Machine-learning estimates, not calculations

| crystal | method | work of separation [J/m²] |
|---|---|---|
| Zr3AlN(021)/ZrTe2(0001) stack | estimated r2SCAN+rVV10 | 1.54 |